Surrogate-model predictions

ML-predicted HSE06 run on monoclinic ZrO2 (space group P21/c), Ca atom occupying a Zr site paired with a Ni atom at an interstitial site (remark: shallow levels aren't counted) finished: +2/+1 level, VBM-referenced = 0.46 eV
ML-estimated HSE06 run on α-Al2O3, Fe-on-Al substitution and the Ge-on-Al substitution side by side finished: association energy for Fe_Al(-2) + Ge_Al(-2) → Fe_Al–Ge_Al(-4) = -0.55 eV
ML-predicted HSE06 run on wurtzite GaN (space group P63mc), interstitial C next to interstitial Cl finished: binding energy when E_F lies at the valence band's top = -0.16 eV
ML-HSE06 run on 3C-SiC (space group F-43m), B_Si substitution paired with a Be atom occupying a Si site finished: association energy for B_Si(-1) + Be_Si(0) → B_Si–Be_Si(-1) = 0.54 eV
surrogate HSE06 run on zinc-blende InP, P vacancy directly beside substitutional B on the In site (remark: shallow levels aren't counted) finished: (+1/0) level measured from the valence band maximum = 1.27 eV
ML-HSE06 run on wurtzite AlN (space group P63mc), single Fe atom replacing Al paired with one N atom in an interstitial position at nearest-neighbour distance finished: binding energy (positive if they attract) (Fe_Al(0) + N_i(+1) → Fe_Al–N_i(+1)) = 0.63 eV
estimated HSE06 run on beta-Si3N4 (space group P63/m), single Ba atom replacing Si as a nearest neighbour of a vacancy left by a missing N atom (remark: shallow levels aren't counted) finished: +3/+2 charge-state transition energy above the VBM = 0.32 eV
ML-estimated hybrid DFT (HSE06) run on Si, defect pair of a hydrogen interstitial defect and a vanadium interstitial defect finished: pairing energy for H_i^× + vanadium_i^• -> (H_i–vanadium_i)^• (isolated defects minus complex) = 1.86 eV
ML-HSE06 run on beta-Ga2O3 (space group C2/m), nearest-neighbour configuration of the Cd_Ga substitutional defect and the Se_O substitutional defect finished: energy released by the reaction Cd_Ga(-1) + Se_O(+2) → Cd_Ga–Se_O(+1) = 1.1 eV
estimated HSE06 run on alpha-SnO, nearest-neighbor pair of a hydrogen atom at an interstitial site and substitutional zinc on the tin sublattice finished: charge-conserving binding energy for Zn_Sn(-2) + H_i(+1) → Zn_Sn–H_i(-1) = 0.95 eV
ML-predicted r2SCAN run on ZnO, N substituting O and migrating via a O vacancy with charge -1, wurtzite finished: rate-limiting migration barrier = 2.69 eV
ML-predicted HSE06 run on MgO (space group Fm-3m), Fe_int carrying total charge +3, rock-salt finished: energy barrier for diffusion (excluding formation) = 0.87 eV